Machine-learning estimates, not calculations

Within ML-estimated r²SCAN+rVV10, InTaO4(110) covered by NiSb2(010) (remark: this method failed a lab check: work of separation) is found to have an ideal work of separation of 0.83 J/m².